Estimated by a model fitted to DFT

Within estimated r2SCAN+rVV10, a Ni3Si(110)/LaGa2(10-12) junction is found to have a separation work of 3.38 J/m².

Within estimated r2SCAN+rVV10, Rh(001) on LiCl(110) (rock salt structure) (remark: this method failed a lab check: a work of adhesion's change between two substrates) is found to have an ideal work of separation (W_sep) of 0.77 J/m².